Learned estimates of DFT results for materials that may not exist (not simulated directly).

Formula	Space group	System	Method	Remark	Result
In0.5Ga0.5As/GaAs0.8125P0.1875 on InP(110)	-	-	ML-HSE06 with spin–orbit coupling	this method failed a lab check	conduction band offset (GaAs$_{0.8125}$P$_{0.1875}$ relative to In$_{0.5}$Ga$_{0.5}$As) 0.07 eV
ML palladium disulfide on an antimony(0001) electrode	-	-	ML-r²SCAN+rVV10	-	unrelaxed work of separation W$_{sep}$ 0.30 J/m2
HfSi2 on AlGaSb2(001)	-	-	ML-r²SCAN	-	interface energy 0.60 J/m2
LaTiTe2S2	P1	-	ML-HSE06	-	estimated band gap 0.05 eV
ML palladium diselenide on a nickel monoaluminide (110) electrode	-	-	ML-r²SCAN+rVV10	-	unrelaxed work of separation W$_{sep}$ 2.63 J/m2
titanium nitride (001) on top of PdCoO$_2$(01$\bar{1}$1) (delafossite type)	-	-	ML-r²SCAN+rVV10	this method failed a lab check	ideal work of separation 2.42 J/m2
monoclinic V$_2$HfC$_2$	C2/c	-	ML-r²SCAN, quasi-harmonic to first order	-	mean linear thermal expansion coefficient at 300 K from r2SCAN 4.9 10⁻⁶/K
hexagonal Al$_2$TiB$_6$	P6/mmm	-	ML-r²SCAN	-	electrical resistivity at 300 K 9.3 micro-ohm cm
tetragonal MnCu$_8$Sr$_7$O$_{16}$	I$\bar{4}$m2	neutral $\mathrm{V_{O}}$ center, O-rich growth conditions	ML-r²SCAN+U	-	E$_{form}$ 2.13 eV
(121) orthorhombic Y$_2$BaTe$_4$ surface	Pnma	-	ML-r²SCAN+rVV10	-	γ$_{surf}$ 0.65 J/m2
orthorhombic MoAgO$_2$	Cmcm	-	ML-r²SCAN+U	-	effective mass of a hole (m*$_h$) 1.42 m_e
trigonal GaZnIrMg	P$\bar{3}$m1	-	ML-r²SCAN	-	enthalpy of formation -0.41 eV per atom
monoclinic Rh$_{12}$Os$_2$TaMg$_5$Na$_2$	Pc	-	ML-r²SCAN	-	enthalpy of formation -0.27 eV per atom
orthorhombic Y$_3$CTe	Pnma	-	ML-r²SCAN+rVV10	-	plasma frequency 1.97 eV
trigonal Ca$_2$SrI$_6$	P$\bar{3}$1m	-	ML-r²SCAN+rVV10	-	enthalpy of formation -1.88 eV per atom
Zr$_3$In contact to 6H-SiC(000$\bar{1}$)	-	-	ML-r²SCAN with HSE06 band edges	this method failed a lab check	n-type barrier height 0.72 eV